A fitted model's guesses for known or invented materials

Ag2SiS3 (Cmc21) was studied in ML-r2SCAN, where its predicted energy band gap equals 1.70 eV.